Within ML-r²SCAN+rVV10, a-Ge₇Se₄₄Te₄₉ (remark: a learned potential made the glass) is found to have a mass density ρ_m of 5.09 g/cc.
Within ML-r²SCAN+rVV10 with HSE06 band edges, Fm-3m K2SnCl6(110) on Pbca ZnSb(010) is found to have a valence-band offset (film minus the substrate) of -3.48 eV.
Within ML-r2SCAN meta-GGA, Cs₂F₆Te (#136) is found to have a hole effective mass of 7.7 m_0.
amorphous 55.5SiO₂-15.6La₂O₃-28.9SrO (mol%) was studied in an ML model of a learned potential, where its ρ_mass equals 4.15 g/cc.
B₄CrFe₂Ni (#51) was studied in ML-r2SCAN meta-GGA, where its formation enthalpy equals -0.30 eV per atom.
amorphous Sr57Si30Al8Ti5 oxide was studied in ML-r2SCAN meta-GGA (remark: a learned potential made the glass), where its predicted electronic gap counting tail states equals 3.83 eV.
CaP₂SrZn (010) (#36) (from the bulk band edges) was studied in ML-r2SCAN meta-GGA, where its VBM depth below vacuum equals 2.56 eV.
The (11-20) surface of La2Rh3PdSn2 (P3m1) was studied in ML-r2SCAN meta-GGA, where its γ_surf equals 1.14 J m⁻².
Within ML-r²SCAN+rVV10, amorphous La79Ca11Si10 oxide (remark: a learned potential made the glass) is found to have a Young's modulus of elasticity of 77 GPa.
Within ML-r²SCAN+U, AuScO2 (R-3m) is found to have a static dielectric constant of 13.5.
magnesium hexafluorostannate (01-12) (#148) was studied in ML-r²SCAN+U, where its VBM depth below vacuum equals 10.27 eV.
TiNi₂Ga on diamond(100) was studied in ML-r2SCAN meta-GGA, where its interface energy equals 3.76 J m⁻².